Values estimated by a neural network for known or invented materials (not calculations)

When HfTiIn6O13 in R-3, No. 148 is calculated with ML-r²SCAN (remark: without LO-TO splitting), the top optical phonon is 720 cm-1.

We ran ML-r²SCAN on LaAg3Sn2 in C2/m, No. 12 (remark: without LO-TO splitting) and found that its top optical phonon is 173 cm-1.

When Sc2Al4WO12 in Ibca, No. 73 is calculated with ML-r²SCAN (remark: without LO-TO splitting), the top optical phonon is 884 cm-1.

We ran ML-r²SCAN on SiAs2O7 in P-1, No. 2 (remark: without LO-TO splitting) and found that its top optical phonon is 1043 cm-1.

When NiCoFeO4 in Imma, No. 74 is calculated with ML-r²SCAN+U (remark: without LO-TO splitting), the top optical phonon is 683 cm-1.

When Na2Cu5Si4O14 in P-1, No. 2 is calculated with ML-PBEsol+U (remark: without LO-TO splitting), the top optical phonon is 1039 cm-1.

We ran ML-r²SCAN+U on Sr2CoTaO6 in C2/m (remark: without LO-TO splitting) and found that its top optical phonon is 874 cm-1.

We ran ML-r²SCAN on LuZr2Nb5As9 in Pm-3n (remark: without LO-TO splitting) and found that its top optical phonon is 269 cm-1.

We ran ML-r²SCAN on AcAl2BiH12 in P3, No. 143 (remark: without LO-TO splitting) and found that its top optical phonon is 2029 cm-1.

When Mg2Si(V2O7)2 in C2/c, No. 15 is calculated with ML-r²SCAN+U (remark: without LO-TO splitting), the top optical phonon is 1075 cm-1.

We ran ML-HSEsol on Ra2HfS4 in Pbam, No. 55 (remark: without LO-TO splitting) and found that its top optical phonon is 338 cm-1.

We ran ML-HSE06 on NiBiNbO5 in P21 (remark: without LO-TO splitting) and found that its top optical phonon is 845 cm-1.

When Ba3La2O6 in P-1, No. 2 is calculated with ML-r²SCAN (remark: without LO-TO splitting), the top optical phonon is 509 cm-1.

When lead pyrotantalate (Pb2Ta2O7) in C2, No. 5 is calculated with ML-r²SCAN (remark: without LO-TO splitting), the top optical phonon is 880 cm-1.

We ran ML-r²SCAN+rVV10 on magnesium selenide (MgSe) in P63/m, No. 176 (remark: without LO-TO splitting) and found that its top optical phonon is 351 cm-1.

We ran ML-r²SCAN on Li2TmLuP8O24 in P21 (remark: without LO-TO splitting) and found that its top optical phonon is 1359 cm-1.